Learned estimates of DFT results (not calculations).

At the ML-HSE06 level, melt-quenched amorphous TeO₂-La₂O₃ (molar ratio 81:19) (remark: a learned potential made the glass) shows a predicted energy gap including band tails of 3.80 eV.
At the ML-r²SCAN level, CuPt₄ (I4/m) shows a G of 66 GPa.
At the ML model of a dielectric-dependent hybrid + spin-orbit coupling level, the β-In₀.₂₅Ga₁.₇₅O₃/β-AlIn₀.₅Ga₀.₅O₃ heterojunction on a (2̄01) β-Al₁.₅Ga₀.₅O₃ substrate (remark: this method failed a lab check) shows a CBM of β-AlIn₀.₅Ga₀.₅O₃ relative to β-In₀.₂₅Ga₁.₇₅O₃ of 0.28 eV.
According to ML-r2SCAN+rVV10 with HSE06 band edges, zircon-type CaCrO₄(101) grown on rhombohedral KLaTe₂(101̄4) has a VBM of CaCrO₄ relative to KLaTe₂ of -3.46 eV.
At the ML-r2SCAN+rVV10 with HSE06 band edges level, β-Li₃Sb(100) grown on hexagonal Si₃N₄(101̄0) shows a VBM of Li₃Sb relative to Si₃N₄ of 2.66 eV.
At the ML-HSE06 on a learned potential's paths level, O vacancy hopping in lanthanum aluminate (LaAlO₃) (Pnma) (ion charge: -2, path: the easiest) shows an activation energy for migration of 0.45 eV.
According to an ML model of a dielectric-dependent hybrid + spin-orbit coupling, the β-In₀.₂₅Ga₁.₇₅O₃/β-Al₁.₅In₀.₅O₃ heterojunction on a (001) β-Ga₂O₃ substrate (remark: this method failed a lab check) has a VBM of β-In₀.₂₅Ga₁.₇₅O₃ relative to β-Al₁.₅In₀.₅O₃ of 0.28 eV.
According to ML-HSE06, Sb_{Ga} in GaScTe₃ (Pnma) (remark: further charges may be stable) has a charge-state transition level (0/+1) referenced to the VBM of 0.29 eV.
At the ML-r2SCAN on a learned potential's paths level, N vacancy hopping in Al₃GaN₄ (Cm) (ion charge: -3, path: the easiest) shows an activation energy for migration of 2.97 eV.
At the ML-r²SCAN level, Pt3Cd2Ga (P63/mmc) shows a compression modulus of 153 GPa.
At the ML-r²SCAN level, barium cerate (BaCeO₃) (I4/mcm) shows an ε_inf of 4.90.
At the ML-r²SCAN level, a dilute Sr solute in Zr (P63/mmc) shows a heat of solution with respect to the pure elemental solute of 1.94 eV.
According to ML-r2SCAN with HSE06 band edges, Mg_{F} in AgF₅Mg (Imma) (Δμ at the growth limit of lowest defect ΔHf) (remark: further charges may be stable) has a defect formation energy at mid-gap of 2.93 eV.
At the ML-r²SCAN level, cesium hexafluorostannate (Cs₂SnF₆) (Fm3̄m) shows an ε_inf of 2.04.
At the ML-r2SCAN+rVV10 level, amorphous La46Y38Sr16 oxynitride with 39% N (remark: a learned potential made the glass) shows a density (d) of 5.41 g/cc.
According to ML-r2SCAN+rVV10, quasi-harmonic to first order, Pd3Fe5Ba (P-4m2) has a r2SCAN-calculated average linear thermal expansivity at T = 300 K of 13.4 ppm/K.